Machine-learning estimates, not calculations

formula; method; remark; work of separation W_sep [J/m^2]
trigonal SrMg2N2(0001) with a cubic Sc3InN(100) overlayer; ML-estimated r2SCAN+rVV10; this method failed a lab check: work of separation; 1.59